{"compound": "CoO4V", "space_group": "No. 2", "method": "ML-r2SCAN+U", "effective mass of holes [m_0]": 5.7}
{"compound": "NiZr4S8", "space_group": "C2/m", "system": "(001) surface", "method": "ML-r2SCAN", "surface formation energy [J/m^2]": 0.33}
{"compound": "AgHoO6Ti2", "space_group": "No. 6", "method": "ML-HSE06", "εs": 63.1}
{"compound": "Cs2GeLi2Te4", "space_group": "No. 42", "method": "ML-r2SCAN+rVV10", "εs": 8.4}
{"compound": "D03-ordered triiron aluminide (100) contact on cubic yttrium nitride (100)", "method": "ML-r2SCAN+rVV10 with HSE06 band edges", "remark": "this method failed a lab check", "Ec − EF at the interface [eV]": -0.16}
{"compound": "ordered MgTe0.8Se0.2", "space_group": "No. 119", "method": "ML-r2SCAN+rVV10", "isotropic average of the lattice thermal conductivity tensor at 300 K without isotopic disorder (phonon Boltzmann equation, r2SCAN meta-GGA) [W/m-K]": 9.8}
{"compound": "As2CeLi2", "space_group": "No. 164", "method": "ML-r2SCAN+rVV10", "modulus of elasticity in shear [GPa]": 34.4}
{"compound": "FeIn2N3", "space_group": "No. 115", "system": "neutral nitrogen vacancy defect (Vac_N), N-rich limit", "method": "ML-r2SCAN", "energy of formation [eV]": 0.52}
{"compound": "TaAl15Sb12As4", "space_group": "R3m", "method": "ML-r2SCAN+rVV10", "estimated VBM–CBM gap [eV]": 0.51}
{"compound": "As3Y4", "space_group": "No. 166", "system": "(01-15) slab", "method": "ML-r2SCAN", "WF [eV]": 3.26}
{"compound": "SiC (silicon carbide)", "space_group": "No. 186", "system": "nickel incorporated on the silicon sublattice (Ni_Si)", "method": "an ML model of the study of a defect (r2SCAN, against HSE06's band edges)", "remark": "further charges may be stable", "ΔEf of the defect at midgap under optimal growth conditions for its formation [eV]": 4.24}
{"compound": "BaCNSeCl(H2O) homobilayer", "method": "ML-r2SCAN+rVV10", "remark": "this method failed a lab check", "W_sep [J/m^2]": 0.518}
{"compound": "S4TlZr2", "space_group": "No. 8", "method": "ML-r2SCAN", "heat of formation [eV per atom]": -1.57}
{"compound": "chalcopyrite zinc silicon nitride", "system": "(112) slab", "method": "ML-r2SCAN+rVV10", "surface formation energy [J/m^2]": 3.02}
{"compound": "FeNaO7V2", "space_group": "No. 5", "system": "(100) slab", "method": "ML-r2SCAN+U+rVV10", "surface formation energy [J/m^2]": 0.83}
{"compound": "amorphous Hf0.68Mg0.23Ba0.09O1.53N0.1", "method": "ML-r2SCAN+rVV10", "remark": "a learned potential made the glass", "density ρ [g/cm3]": 7.98}
{"compound": "CaTeO4 (calcium tellurate)", "space_group": "No. 88", "system": "holmium incorporated on the calcium sublattice (Ho_Ca), under the most favorable growth conditions for the defect", "method": "ML-r2SCAN with HSE06 band edges", "remark": "further charges may be stable", "formation energy for EF in the middle of the band gap [eV]": -0.38}
{"compound": "CF3FrO", "space_group": "No. 14", "method": "ML-r2SCAN", "remark": "without LO-TO splitting", "ω_max(Γ) [1/cm]": 1593}
{"compound": "amorphous SiO2/HfO2 with an oxide layer of 75% Sr and 25% Ge", "method": "ML-r2SCAN", "remark": "a learned potential made the glass; this method failed a lab check; the HfO2 is largely crystalline", "Vt shift [V]": -0.923}
{"compound": "Rb2GeS3", "space_group": "C2/c", "system": "(100) surface", "method": "ML-r2SCAN+rVV10", "ionisation energy [eV]": 4.60}
{"compound": "O20PtTi9", "space_group": "No. 82", "method": "ML-HSE06", "estimated VBM–CBM gap [eV]": 3.07}
{"compound": "Sc2Si4V3", "space_group": "No. 92", "method": "ML-r2SCAN", "modulus of elasticity in shear [GPa]": 112}
{"compound": "amorphous Te57S26Si17", "method": "ML-r2SCAN+rVV10", "remark": "a learned potential made the glass", "density ρ [g/cm3]": 4.28}
{"compound": "amorphous ZrO2-Al2O3 (molar ratio 95.8:4.2)", "method": "ML-r2SCAN+rVV10", "remark": "a learned potential made the glass", "energy of formation ΔEf [eV per atom]": -3.63}
{"compound": "a-SiO2/a-HfO2 (oxide layer: 75% Po + 25% Mo)", "method": "ML-r2SCAN", "remark": "a learned potential made the glass; this method failed a lab check; the HfO2 is largely crystalline", "Vt shift [V]": -0.862}
{"compound": "Bi3CsMg4", "space_group": "No. 123", "method": "ML-r2SCAN", "heat of formation [eV per atom]": -0.49}
{"compound": "Bi3Te4", "space_group": "No. 166", "method": "ML-r2SCAN+rVV10", "plasma energy ħω_p [eV]": 4.03}
{"compound": "amorphous TeO2–TiO2–PbO (60 mol% TeO2, 23 mol% TiO2, 17 mol% PbO)", "method": "ML-r2SCAN", "remark": "a learned potential made the glass", "static relative permittivity": 24.2}
{"compound": "film of NbSn2 on c-BN (110)", "method": "ML-r2SCAN with HSE06 band edges", "remark": "this method failed a lab check", "Ec − EF at the interface [eV]": 2.55}
{"compound": "amorphous Tm0.9Mg0.1O1.45 on GaN", "method": "ML-r2SCAN with hybrid band edges", "remark": "a learned potential made the glass; this method failed a lab check; 4f levels left out", "conduction-band offset ΔEc (barrier for electrons) [eV]": 1.36}
{"compound": "cubic magnesium selenide (100)/cubic gallium antimonide (100) junction, fit 2", "method": "ML-r2SCAN+rVV10", "remark": "this method failed a lab check", "ideal work of separation [J/m^2]": 0.49}
{"compound": "cubic rhodium silicide (111) contact on trigonal SrGeTeO6 (11-22)", "method": "ML-r2SCAN+rVV10 with HSE06 band edges", "remark": "this method failed a lab check", "Ec − EF at the interface [eV]": 1.17}